# Machine-learning estimates for possibly hypothetical materials

We ran ML-r²SCAN on cubic MgSc (Pm$\bar{3}$m, #221) and found that its real part of the dielectric constant at a wavelength of 633 nm is -5.4.